Approximate values: calculated results with some random noise added.

The predicted (+6/+4) level relative to the valence band maximum for Si replacing Hf neighboring C replacing O in monoclinic HfO2 (remark: C_O–Si_Hf(+6) has rearranged away from the named sites; C_O–Si_Hf(+6) may not be converged), using approximate DFT-r2SCAN, is 1.26 eV.
Estimated (+1/0) level relative to the valence band maximum for Ti replacing Al neighboring Si replacing Al in w-AlN (approximate DFT-HSE06): about 4.31 eV.
[approximate DFT-HSE06] The (-1/-2) level relative to the valence band maximum for F replacing O neighboring B replacing Mg in periclase (MgO) (remark: B_Mg–F_O(-2) can rearrange into a lower defect; B_Mg–F_O can rearrange into a lower defect; at or just beyond a band edge in HSE06) is 6.7 eV.
We consider O on N's site next to Si on B's site in h-BN (P63/mmc), for which the approximate DFT-r2SCAN (+1/0) level relative to the valence band maximum is about 1.7 eV.
The short answer is that the approximate DFT-HSE06 (+1/0) level relative to the valence band maximum for Y on Ti's site next to interstitial H in anatase TiO2 (I41/amd) is about 0.8 eV.
The acceptor ionization energy (0/-1) obtained with approximate DFT-HSE06 for Sn replacing Si neighboring F replacing O in α-quartz O2Si (remark: the host may rearrange around F_O–Sn_Si(-1)) is about 4.7 eV.
For the (+1/0) level relative to the valence band maximum for Bi on Si's site next to Pt on Si's site in diamond cubic Si (Fd-3m), the approximate DFT-HSE06 value is 0.45 eV.
